# Surrogate-model predictions for known or invented materials (not calculations)

Within ML-r2SCAN with HSE06 band edges, PtSn on AlGaN2(0001) (remark: this method failed a lab check) is found to have an electron barrier of 1.86 eV.
P-3m1 Nd2O2S(01-11) on C2/m In2Ge2O7(110) was studied in ML-r2SCAN+rVV10 with HSE06 band edges (remark: 4f levels left out), where its valence offset (film less substrate) equals 2.04 eV.
SnBa₂O₄ (space group No. 64) was studied in ML-HSE, where its estimated band gap equals 4.58 eV.
Within ML-r2SCAN+rVV10, Nb₃RbO₈ (space group No. 60) is found to have an energy of formation of -2.88 eV per atom.
Within ML-r2SCAN+rVV10 with HSE06 band edges, monoclinic As₂Te₃(001) deposited on orthorhombic AlGaN₂(010) [wurtzite (10-10)] is found to have a valence offset (film less substrate) of 1.85 eV.
Ru alloyed with Co (T = 900 K) was studied in ML-r²SCAN, where its free energy of segregation to grain boundaries equals -0.33 eV.
Within ML-r2SCAN+rVV10 with HSE06 band edges, Cu3Au(111) on YF3(001) (β-YF3 structure) is found to have an electron barrier of 4.62 eV.
Within ML-HSE06 with spin–orbit coupling, the In₀.₆₂₅Al₀.₁₈₇₅Ga₀.₁₈₇₅As/Hg₀.₆₂₅Cd₀.₃₇₅S₀.₈₇₅Se₀.₁₂₅ heterojunction on a (001) InP substrate (remark: this method failed a lab check) is found to have a hole barrier from the first layer into the second of 0.61 eV.
Within ML-r²SCAN, Li₂Eu₂H₁₂RuPt (space group No. 9) is found to have a static permittivity of 13.8.
Interstitial H in HgGa4Sb4Te (space group R3m) was studied in an ML model of the study of a defect (r2SCAN, against HSE06's band edges) (remark: further charges may be stable), where its defect's formation energy in mid-gap, under the growth that favours it equals 1.64 eV.
Within ML-r2SCAN+rVV10, P63/mmc TiSe(10-10) on P63/mmc Ru(10-11), fit 2 (remark: this method failed a lab check) is found to have a work of separation of 3.20 J/m².
Within ML-r2SCAN with HSE06's shift, melt-quenched amorphous aluminum silicon lanthanum oxide (Al₀.₆₃Si₀.₂La₀.₁₇O₁.₆) (remark: a learned potential made the glass; this method failed a lab check) is found to have an estimated Tauc gap of 6.44 eV.